ML-r2SCAN+rVV10 gives ML SnS2 contacted by MoSi2 (110) a unrelaxed work of separation of 2.64 J/m². ML-HSE06+SOC predicts that InAlAs (In content 62.5%)/In0.8125Ga0.1875As0.3125P0.6875 on In0.8125Al0.1875P(001) (remark: this method failed a lab check) has a hole barrier from the first layer into the second of 0.15 eV. ML-DFT (r2SCAN) predicts that Zn3Th (R32) has a resistivity at 300 K of 60 μΩ cm. ML-r2SCAN+rVV10 with HSE06 band edges predicts that the Bi (0001)/polar orthorhombic hafnia-type ZrO2 (210) interface has an electron barrier of 2.22 eV. ML-DFT (r2SCAN) predicts that Na3BAs2 (P21/c) (remark: without LO-TO splitting) has a top optical phonon of 950 cm⁻¹. ML-r2SCAN+rVV10 predicts that amorphous Fe0.52Ag0.33S0.15 (remark: a learned potential made the glass) has a formation energy of 0.11 eV/atom. ML-r2SCAN with HSE06 band edges gives carbon on the antimony site in BiSbO4 (C2/c) (growth conditions giving the lowest defect formation energy) (remark: further charges may be stable) a formation energy with Fermi level in mid gap of 3.27 eV. ML-DFT (r2SCAN) gives Li8Cu3AlSi4 (P-43m) a plasma energy in r2SCAN of 4.78 eV. ML-r2SCAN+rVV10 gives SbC4N2H16Cl6 (Immm) a mean electron mass of 3.5 electron masses. ML-r2SCAN+rVV10 predicts that ordered Rb0.5K0.25Na0.25Cl (P2/m) has a hole mass of 4.0 m_e. an ML model of the study of a defect (r2SCAN, against HSE06's band edges, with one trapped carrier's self-interaction removed) predicts that indium on the germanium site in MgGeO3 (R-3) (remark: further charges may be stable) has a defect's formation energy in mid-gap, under the growth that favours it of 1.44 eV. ML-DFT (r2SCAN) predicts that AlU (Cmcm) has an energy of formation of -0.19 eV per atom.